tetragonal Ba2MgRhO6 (barium magnesium rhodium oxide) (#87), temperature: 300 K / ML-r2SCAN meta-GGA / lattice thermal diffusivity: 1.47 mm²/s
trigonal MgS2O6F2 (#147), temperature: 300 K / ML-r2SCAN+rVV10 / lattice thermal diffusivity: 1.02 mm²/s
Mg3Zn3Te4Se2S6 (P21/c), at 300 K / ML-r2SCAN meta-GGA / lattice thermal diffusivity: 1.62 mm²/s
triclinic Al11O15P (#1), temperature: 300 K / ML-r2SCAN meta-GGA / lattice thermal diffusivity: 8.4 mm²/s
trigonal Mg3O2S (#156), temperature: 300 K / ML-r2SCAN+rVV10 / lattice thermal diffusivity: 9.1 mm²/s
pyrochlore Pt2In2O7, temperature: 300 K / ML-r2SCAN meta-GGA / lattice thermal diffusivity: 6.1 mm²/s
monoclinic In2AlAsP2 (#5), temperature: 300 K / ML-r2SCAN+rVV10 / lattice thermal diffusivity: 14.2 mm²/s
hexagonal Tl2Mg2O5 (thallium magnesium oxide) (#194), temperature: 300 K / ML-r2SCAN meta-GGA / lattice thermal diffusivity: 2.74 mm²/s
CeHf3O8 (P-1), at 300 K / ML-r2SCAN meta-GGA / lattice thermal diffusivity: 1.26 mm²/s
orthorhombic BaLa2S4 (barium lanthanum sulfide) (#62), temperature: 300 K / ML-r2SCAN meta-GGA / lattice thermal diffusivity: 1.37 mm²/s
AgAlSeS (Cc), at 300 K / ML-r2SCAN meta-GGA / lattice thermal diffusivity: 0.50 mm²/s
MgCoMnF6 (P42nm), at 300 K / ML-r2SCAN+U / lattice thermal diffusivity: 2.43 mm²/s
trigonal MnNiCoF6 (manganese nickel cobalt fluoride) (#163), temperature: 300 K / ML-r2SCAN+U / lattice thermal diffusivity: 1.97 mm²/s
Mg2Ti3Ga2Fe2O14 (Cm), at 300 K / ML-r2SCAN+U / lattice thermal diffusivity: 2.96 mm²/s
hexagonal SrLaPO (#186), temperature: 300 K / ML-r2SCAN meta-GGA / lattice thermal diffusivity: 3.49 mm²/s
AsO(PO4) (P4/n), at 300 K / ML-r2SCAN meta-GGA / lattice thermal diffusivity: 5.5 mm²/s